Formula & Space group & System & Functional & Remark & Result \\
\hline
Mo (111)/PtS2 monolayer & - & - & ML-r2SCAN+rVV10 with HSE06 band edges & this method failed a lab check & electron barrier 1.74 eV \\
zinc telluride(01-18) surface & R3m, No. 160 & - & ML-r2SCAN+rVV10 & - & ionization potential 5.41 eV \\
NbIr/H-terminated diamond (100) & - & - & ML-r2SCAN with HSE06 band edges & this method failed a lab check & electron barrier 4.47 eV \\
InGaTe3 & Cc & - & ML-r2SCANh & - & estimated band gap 1.50 eV \\
FO3PbTa(001) surface & P2_1/c, No. 14 & from the bulk band edges & ML-hybrid DFT (HSE06) & - & ionization potential 7.32 eV \\
orthorhombic CrSBr (001) with a rhombohedral SrZrN2 (10-14) overlayer & - & - & ML-r2SCAN+rVV10 with HSE06 band edges & - & valence offset (film less substrate) 1.17 eV \\
HgO4V2 & C222_1, No. 20 & - & ML-r2SCAN+U & - & hole mass 2.49 m_e \\
CMn2O7Si & P-1, No. 2 & - & ML-DFT (r2SCAN) & - & electronic permittivity 4.09 \\
interface of β-(AlxGa1−x)2O3 (x = 0.375) with β-AlGaO3, (001) orientation, at the in-plane lattice constant of β-Al0.5In0.5GaO3 & - & - & an ML model of a dielectric-dependent hybrid+SOC & this method failed a lab check & electron barrier from the first layer into the second 0.25 eV \\
AsO6Sb3 & P31m, No. 157 & - & ML-r2SCAN+rVV10 & - & hole mass 2.51 m_e \\
SeZr & P6_3/mmc, No. 194 & - & ML-DFT (r2SCAN) & - & plasma frequency 3.18 eV \\
CsF12PaRbTa & R-3m, No. 166 & - & ML-hybrid DFT (HSE06) & - & estimated band gap 6.82 eV \\